Surrogate-model predictions

When As on Hf's site next to Lu on Hf's site in monoclinic HfO2 (P21/c) is calculated with ML-HSE06, the binding energy (positive if they attract) (Fermi level at the host's own trapped hole's level) is 0.3 eV.